Machine-learning estimates, not calculations

Formula  Functional  Remark  Work of separation per unit area [J m⁻²]
CoSi2 (111)/Ag (111) junction  ML-estimated r2SCAN+rVV10  -  2.27
Fm-3m NbC(100) on Pnna GeAsSe(001)  ML-estimated r2SCAN+rVV10  this method failed a lab check: work of separation  0.57
P63/mmc Ti3AlC2(0001) on P63/mmc K3P(10-10)  ML-estimated r2SCAN+rVV10  this method failed a lab check: work of separation  0.61
NbSb2 (20-1)/V2GaC (0001) junction  ML-estimated r2SCAN+rVV10  -  3.42